Rough figures, taken from calculations and perturbed at random

Task: estimate the approximate HSE06 result for the nearest-neighbour configuration of the H interstitial and Al occupying one Ti site in rutile TiO2 (remark: sensitive to the host's soft mode).
Answer: +1/0 thermodynamic level (from VBM) 0.78 eV

Q: What does approximate HSE06 give for the H_i defect adjacent to Al substituting for Hf in monoclinic HfO2?
A: The energy gain upon Al_Hf(-1) + H_i(-1) → Al_Hf–H_i(-2) is 0.17 eV.

Task: estimate the approximate HSE06 result for substitutional C on the N sublattice paired with a P atom occupying a Si site in β-Si3N4.
Answer: binding energy (positive if they attract) (between neutral defects) 5.01 eV

Task: estimate the approximate HSE06 result for a complex of the Si vacancy and the Hf-on-Si substitution at nearest-neighbour separation in low quartz (SiO2) (remark: a lower state of Hf_Si–v_Si(+1) may be missing; Hf_Si–v_Si can rearrange into a lower defect).
Answer: ε(+1/0) above the valence band maximum 1.4 eV

Task: estimate the approximate HSE06 result for substitutional Si on the Al site directly beside the Be-on-Al substitution in wurtzite AlN.
Answer: binding energy (Fermi level at the valence band's top) 0.16 eV

Task: estimate the approximate HSE06 result for Al on Si's site next to Be on Si's site in 4H-SiC in P63mc.
Answer: transition level above valence band (-1/-2) 0.62 eV

Task: estimate the approximate r2SCAN result for Co on interstitial sites carrying total charge +1 in WSe2 in P63/mmc (bulk 2H, unpaired electrons: 2).
Answer: migration barrier (within the (0 0 1) plane) 0.21 eV

Q: What does approximate HSE06 give for the O vacancy paired with interstitial H in bixbyite Y2O3?
A: The E(-1/-2) − E_VBM is 5.72 eV.